Estimates from a network trained on simulations for possibly hypothetical materials (not calculations):

Calculations on cubic ZnS(110) with a cubic K2SiF6(111) overlayer with ML-r²SCAN+rVV10 with HSE06 band edges yield a band offset VBM(K2SiF6) − VBM(ZnS) of -3.3 eV.

With ML-r²SCAN with HSE06 band edges, we obtain for Cu replacing Li (Cu_Li) in α-Li2O (remark: further charges may be stable) an acceptor ionization energy (0/−) of 6.5 eV.

Calculations on Y2GaSi2Ni (P4/mmm) with ML-r²SCAN yield an electrical resistivity at 300 K of 30 micro-ohm cm.

Calculations on barium strontium platinum oxide (BaSrPt2O6) (P31m, No. 157) with ML-PBEsol+U (remark: without LO-TO splitting) yield a maximum zone-center phonon frequency (no LO-TO splitting) of 629 cm^-1.

With ML-r²SCAN, we obtain for the (102) surface of copper molybdenum selenide (Cu2MoSe4) (I-42m, No. 121) a γ_surf of 0.4 J m-2.

With ML-r²SCAN, we obtain for molybdenum sulfide (Mo3S4) (P-1, No. 2) a ΔHf of -0.8 eV/atom.

Calculations on platinum tin sulfide (PtSnS3) (R3m, No. 160) with ML-r²SCAN yield a predicted electronic band gap of 0.0 eV.

Calculations on rock salt-type LiCl(001) with a Re(0001) overlayer with ML-r²SCAN+rVV10 (remark: this method failed a lab check) yield a W_sep of 0.5 J m-2.

With an ML model of a dielectric-dependent hybrid + spin-orbit coupling, we obtain for K0.5Ag0.5TaO3/Sr0.5Pb0.5SnO3 on PrScO3(001) (remark: this method failed a lab check) a band offset VBM(K0.5Ag0.5TaO3) − VBM(Sr0.5Pb0.5SnO3) of -0.3 eV.

With ML-r²SCAN, we obtain for Ta4NiC3 (I4/mcm) a ΔHf of -0.6 eV/atom.

Calculations on the H interstitial (H_i) in Sr4LiB3P6 (Im-3m, No. 229) with an ML model of the study of a defect (r²SCAN, against HSE06's band edges) (remark: further charges may be stable) yield a defect formation energy E_f (EF at midgap, most favorable chemical potentials) of 1.1 eV.

With ML-r²SCAN+rVV10, we obtain for La4Si2O8NF (P-4b2, No. 117) a ΔHf of -3.5 eV/atom.

Calculations on the interface of InSb0.125P0.875 with In0.625Al0.375P0.5Sb0.5 grown on InP(001) with ML-HSE06 + spin-orbit coupling (remark: this method failed a lab check) yield a band offset CBM(In0.625Al0.375P0.5Sb0.5) − CBM(InP0.875Sb0.125) of 0.6 eV.

With ML-r²SCAN+rVV10, we obtain for amorphous Si40Sb29P9Se22 (remark: a learned potential made the glass) a formation energy relative to the pure elements of 0.0 eV/atom.

With ML-r²SCAN, we obtain for K6O9S2 (Fm-3m, No. 225) (temperature: 300 K) an isotopically pure lattice thermal conductivity of 1.0 W m-1 K-1.

With ML-r²SCAN+rVV10 with HSE06 band edges, we obtain for monolayer phosphorene on RuO2(110) (remark: this method failed a lab check) an Ec − EF at the interface of 0.4 eV.